Estimates, from a fitted model

For each compound: ML-estimated band gap [electron-volts]; ML-estimated total thermal conductivity [W/(m K)]; ML-estimated modulus of compression [GPa]; ML-estimated melting point [K]
BaLa2O6 4.29, 2.1, 100, 2000
CdSc2Te4 0.80, 1.4, 48, 1400
Ba3Gd0.2Y0.8Nb2O9 3.96, 1.8, 130, 2300
VSiTe3 0.39, 1.4, 36, 1200
RbCaCl3 7.86, 1.6, 24, 1000
EuIn2Ge4Rh4 0.42, 4.2, 130, 1500
Zr2Mg3S7 2.35, 1.9, 62, 1600
Ni0.04Fe0.96I3O9 2.14, 1.9, 51, 790
In0.66Ga1.34HgSe4 1.82, 1.0, 38, 1100
La8Sb2Se0.1S14.9 2.19, 0.8, 60, 1600
BiBaBrO2 3.48, 1.1, 40, 1300
LiNb0.9Ta0.1O3 (R3c) 3.88, 3.7, 120, 1500
CdRbAsO4 3.99, 1.9, 46, 1200
Li3Mn6SbP4 0.81, 2.9, 56, 1300
monoclinic Rb4Se3 (P21/c) 1.68, 0.66, 17, 880
CdAg3Na3Te3Se 1.28, 0.38, 33, 1000